Properties predicted by machine learning for possibly hypothetical materials.

When amorphous Nb$_{25.1}$Te$_{4.1}$O$_{70.8}$ is calculated with ML-r2SCAN+rVV10 (remark: a learned potential made the glass), the ΔE$_{f}$ is -2.62 eV/atom.
When amorphous Ge51Zn27Ga22 oxide is calculated with ML-r2SCAN+rVV10 (remark: a learned potential made the glass), the density is 4.74 g/cc.
We ran ML-r2SCAN and r2SCAN+rVV10 on Ga$_{2}$Te$_{3}$ in No. 12 and found that its static k value is 12.6.
When the (0001) surface of BaMg5Sb4 in P-3m1 is calculated with ML-r2SCAN+rVV10, the ionization potential (IP) is 4.20 eV.
When TiIr on top of amorphous SiO$_{2}$ is calculated with ML-r²SCAN (remark: a learned potential made the glass; this method failed a lab check), the effective work function of the metal on the dielectric is 3.99 eV.
We ran ML-r²SCAN on Hf2MnPd7Se3S8 in P1 and found that its predicted bandgap energy is 0.00 eV.
When a neutral Mg vacancy defect in HfMg$_{2}$Ge$_{2}$Au$_{4}$S$_{9}$ in No. 9 (at the Mg-rich extreme) is calculated with ML-r2SCAN+rVV10, the formation enthalpy is 4.88 eV.
We ran ML-r²SCAN on TaRh$_{2}$B in No. 62 and found that its shear modulus is 104 GPa.
We ran ML-HSE06 on Co$_{5}$Al$_{7}$O$_{18}$ in No. 17 and found that its predicted bandgap energy is 3.83 eV.
We ran ML-r2SCAN+rVV10 on AsSe$_{2}$ in No. 166 (remark: without LO-TO splitting) and found that its top zone-centre optical mode is 255 cm-1.
We ran ML-HSE06 + SOC on the AlP$_{0.25}$As$_{0.75}$/Sn$_{0.09375}$Ge$_{0.90625}$ heterojunction, strained to GaAs (001) (remark: this method failed a lab check) and found that its valence band discontinuity ΔE$_{v}$ (positive if higher in AlAs$_{0.75}$P$_{0.25}$) is -1.52 eV.
When CaSnTe$_{2}$ in No. 6 is calculated with ML-r2SCAN+rVV10, the electron band mass is 0.216 m_0.
When the GaP$_{0.5625}$As$_{0.4375}$/Ga$_{0.6875}$Al$_{0.3125}$P heterojunction, strained to GaAs$_{0.5}$P$_{0.5}$ (110) is calculated with ML-HSE06 + SOC (remark: this method failed a lab check), the valence band discontinuity ΔE$_{v}$ (positive if higher in GaAs$_{0.4375}$P$_{0.5625}$) is 0.36 eV.
We ran ML-r2SCAN+rVV10 on Fm-3m YSb(100) on Fm-3m TbAs(100) (remark: this method failed a lab check) and found that its interfacial work of separation is 1.08 J m⁻².
When VCrGa2Se6 in P-1 is calculated with ML-r2SCAN+U (remark: without LO-TO splitting), the top zone-centre optical mode is 299 cm-1.
When the GaSb$_{0.375}$As$_{0.625}$/AlSb heterojunction, strained to GaP (110) is calculated with ML-HSE06 + SOC (remark: this method failed a lab check), the valence band discontinuity ΔE$_{v}$ (positive if higher in GaAs$_{0.625}$Sb$_{0.375}$) is -0.09 eV.
We ran ML-r2SCAN+rVV10 with HSE06 band edges on the Ag (111)/Si$_{2}$N$_{2}$O (110) interface and found that its φ$_{Bn}$ is 4.32 eV.
When SrGaAsTe in No. 36 is calculated with ML-r²SCAN (remark: without LO-TO splitting), the top zone-centre optical mode is 241 cm-1.
When PbTiO3/BaZrO3 on SrTiO3(001) is calculated with an ML model of a dielectric-dependent hybrid + SOC (remark: this method failed a lab check), the conduction band discontinuity ΔE$_{c}$ (positive if higher in BaZrO$_{3}$) is 1.44 eV.
We ran an ML model of a learned potential on amorphous GaSiTeSe (atomic ratio Ga:Si:Te:Se = 11:3:70:16) and found that its density is 5.31 g/cc.
We ran ML-r²SCAN on amorphous Y–La–Hf–Sr–O–N (11.6 at.% Y, 12 at.% La, 11.6 at.% Hf, 6.2 at.% Sr, 47 at.% O and 11.7 at.% N) (remark: a learned potential made the glass) and found that its static k value is 20.6.
When the β-In$_{0.25}$Al$_{0.75}$GaO$_{3}$/β-AlGaO$_{3}$ heterojunction, strained to β-Al$_{0.25}$Ga$_{1.75}$O$_{3}$ (001) is calculated with an ML model of a dielectric-dependent hybrid + SOC (remark: this method failed a lab check), the valence band discontinuity ΔE$_{v}$ (positive if higher in β-Al$_{0.75}$In$_{0.25}$GaO$_{3}$) is 0.09 eV.
When the Fe (100)/1L SnSe$_{2}$ contact is calculated with ML-r2SCAN+rVV10 with HSE06 band edges (remark: this method failed a lab check), the φ$_{Bn}$ is 0.29 eV.
When Rh$_{3}$Hf on top of amorphous Al$_{2}$O$_{3}$ is calculated with ML-r²SCAN (remark: a learned potential made the glass; this method failed a lab check), the effective work function of the metal on the dielectric is 4.50 eV.
When LiMgAgGe in No. 216 is calculated with an ML model of the bands' velocities (r2SCAN, with PBEsol's spin-orbit correction), the Drude plasma frequency calculated with r2SCAN is 3.77 eV.
When amorphous Si–Mg–O–N (25 at.% Si, 13.5 at.% Mg, 57.9 at.% O and 3.7 at.% N) is calculated with ML-r2SCAN+rVV10 (remark: a learned potential made the glass), the ΔE$_{f}$ is -2.84 eV/atom.
We ran ML-r2SCAN+rVV10 on monolayer ZrSe3 on Ta2Se and found that its unrelaxed work of separation W$_{sep}$ is 0.53 J m⁻².
We ran ML-r2SCAN+rVV10 with HSE06 band edges on a Ba dopant on an As site in As$_{2}$S$_{3}$ in No. 2 (remark: further charges may be stable) and found that its (0/-) defect level above the top of the valence band is 0.87 eV.
We ran ML-r2SCAN+rVV10 on P3121 AlAsO4(0001) on P-421m BaSe3(101) (remark: this method failed a lab check) and found that its interfacial work of separation is 0.79 J m⁻².
We ran ML-r2SCAN+rVV10 on Cmcm LaRh(010) on P4/nmm LaOF(001) (remark: this method failed a lab check) and found that its interfacial work of separation is 1.11 J m⁻².
We ran ML-r²SCAN on O and Pt on each other's sites in OPt3 in P4/mmm (charge: 0) and found that its defect formation energy E$_{form}$ of a closely spaced antisite pair is 3.02 eV.
We ran ML-r²SCAN on Ba$_{2}$SrO$_{3}$ in No. 71 and found that its electronic dielectric permittivity ε$_{el}$ (r2SCAN meta-GGA) is 3.82.